All results below come from a machine-learned surrogate that estimates what the named method would give; none is a calculation or measurement. Some random noise has been added.

At the ML-r2SCAN meta-GGA level, the segregation energy (energy change on moving the dopant from inside the semiconductor to its most stable interface site) for Ga on a host lattice site where Sc3Si5 (AlB2 type with ordered vacancies) meets Si (100) (remark: an idealized interface) is -1.4 eV.
System: interstitial H at the interface that Si (111) forms with Pd2Ge (Fe2P type) (remark: an idealized interface); functional: ML-r2SCAN meta-GGA; interfacial segregation energy (energy at the preferred interface site, taking the semiconductor interior as zero): -0.2 eV.
In the case of the dopant-decorated vacancy Ga2SbV in diamond-cubic Ge (remark: all defects neutral), the total vacancy-dopant binding energy from ML-HSE06 hybrid DFT is 2.5 eV.
The binding energy (positive if they attract) (between neutral defects) for the sulfur-palladium pair (S$_{\mathrm{O}}$–Pd$_{\mathrm{i}}$) in cubic Sc$_{2}$O$_{3}$ (#206), according to ML-HSE06 hybrid DFT, is about 1.0 eV.
What does ML-r2SCAN meta-GGA give for the relaxed work of adhesion of an overlayer of Ag (111) on Ta-terminated TaN (0001) (ε-TaN structure) with H at a coverage of 1/3 ML at the buried interface (remark: not checked against measurements)? 2.44 J/m2.
According to ML-HSE06 hybrid DFT, the pair dissociation energy (energy needed to split the neutral pair into isolated neutral defects) for the first-neighbour pair formed by the Ru_Mo substitutional defect and Nb at a site normally held by Mo in ML MoSe2 equals 0.9 eV.
The predicted segregation energy for C substituting for Ge at the buried interface of HfGa2 (relaxed from COD 1522868)-covered Ge (100) (remark: an idealized interface), using ML-r2SCAN meta-GGA, is about -1.36 eV.
The ML-HSE06 hybrid DFT result for the binding energy of the complex for neutral pair from neutral constituents (positive if bound) of silver on a lattice site paired with cobalt on a lattice site in silicon (Si) is 0.3 eV.
In ML-HSE06 hybrid DFT, the E_b (energy released on pairing) for neutral pair from neutral constituents associated with the aluminum-chlorine pair (Al_Si–Cl_Si) in Si-I is 2.09 eV.
The ML-HSE06 hybrid DFT number for the Eb for neutral defects (> 0 is attractive) of a chlorine–lanthanum defect pair (Cl_i–La_Si) in Si is 2.46 eV.
Turning to the C interstitial at the plane of contact between Zr0.9Al0.1O1.95 and Si (100) (remark: an idealized interface; a learned potential made the glass), the ML-r2SCAN meta-GGA segregation energy (minimum dopant energy over interface sites minus its energy within the semiconductor) amounts to about -1.47 eV.
The predicted binding energy of the complex for neutral defects (energy released on pairing) for a Co-for-B substitution next to a Se-for-As substitution in cubic boron arsenide (F-43m, no. 216), using ML-HSE06 hybrid DFT, is 1.29 eV.
In the ML-r2SCAN meta-GGA description of Y on Si (111) with an interstitial Ti atom at the interface (remark: an idealized interface), the bulk-to-interface segregation energy is -0.73 eV.
